At the ML-r²SCAN+rVV10 level, NaBaHgBi intermetallic (space group F-43m, No. 216) shows a mh* of 0.238 m_0.
According to ML-r²SCAN, the Pd–Zn exchange defect in Pd2Zn11 intermetallic (space group I-43m, No. 217) (charge: 0) has a swap energy ΔE_swap for two nearby atoms of 0.32 eV.